Machine-learning estimates, not calculations

formula & space group & system & functional & remark & result \\
\hline
wurtzite AlN & P63mc & Li on Al's site next to Mn on Al's site & ML-estimated HSE06 & shallow levels aren't counted & ε(+/0) − Ev 0.75 eV \\
ZrN & Fm-3m & K migration by the vacancy mechanism, rock-salt, on Zr's site, paired with a vacancy of Zr & surrogate r2SCAN & - & migration barrier 3.7 eV \\
4H-SiC & - & substitutional boron impurity at the silicon site next to a nitrogen interstitial & estimated HSE06 & - & complex binding energy for (B(Si)-Nᵢ)• from B(Si)× + Nᵢ• (energy cost of separating the pair) 2.83 eV \\
rhombohedral LaAlO3 & R-3c & Fe on La's site next to a vacancy of La & surrogate HSE06 & shallow levels aren't counted & Ec − ε(2-/3-) 4.18 eV \\
alpha-Ge & - & substitutional nitrogen next to substitutional platinum & estimated HSE06 & shallow levels aren't counted & ε(+/0) − Ev 0.16 eV \\
diamond (C) & - & substitutional beryllium next to an iron interstitial & ML-estimated HSE06 & - & complex binding energy for Fermi energy at the valence band edge (energy cost of separating the pair) 4.17 eV \\
tungstenite (WS₂) & P6₃/mmc & substitutional selenium impurity at the sulfur site next to an oxygen interstitial & ML-HSE06 & - & complex binding energy for (Se(S)-Oᵢ)′′ from Se(S)× + Oᵢ′′ (energy cost of separating the pair) -0.04 eV \\
Si & Fd3̄m & diffusion of silicon-site niobium via silicon vacancies, diamond-cubic, q = -1 & ML-predicted r2SCAN & - & migration barrier 2.15 eV \\
beta-Si₃N₄ & - & chromium interstitial next to a vanadium interstitial & ML-HSE06 & - & complex binding energy for (Crᵢ-vanadiumᵢ)•••• from Crᵢ•• + vanadiumᵢ•• (energy cost of separating the pair) -1.56 eV \\
sphalerite-type CdTe & - & substitutional carbon impurity at the tellurium site next to a substitutional yttrium impurity at the cadmium site & surrogate HSE06 & - & complex binding energy for Fermi energy at the valence band edge (energy cost of separating the pair) 0.44 eV \\
zinc-blende Si₀.₅Ge₀.₅ & F4̄3m & substitutional sulfur impurity at the silicon site next to a manganese interstitial, chemically ordered alloy & ML-predicted HSE06 & shallow levels aren't counted & ε(+/0) − Ev 0.84 eV \\
h-BN & P63/mmc & Hf on B's site next to Mn on B's site & ML-predicted HSE06 & - & complex binding energy for neutral defects (energy cost of separating the pair) 2.63 eV \\
α-Al₂O₃ & R3̄c & substitutional hafnium impurity at the aluminum site next to a sodium interstitial & ML-HSE06 & shallow levels aren't counted & acceptor ionization energy (0/-) 7.51 eV \\
InP & F-43m & Al migration by the interstitial mechanism, zinc-blende, charge +1 & ML-estimated r2SCAN & - & migration barrier 1.22 eV \\
2H-MoS2 & P63/mmc & Cl on S's site next to interstitial Na & estimated HSE06 & shallow levels aren't counted & ε(2+/+) − Ev 0.54 eV \\
InGaZnO4 & P2/m & Be on Ga's site next to Si on O's site, an ordered alloy & ML-predicted HSE06 & - & complex binding energy for Fermi energy at the valence band edge (energy cost of separating the pair) 3.16 eV \\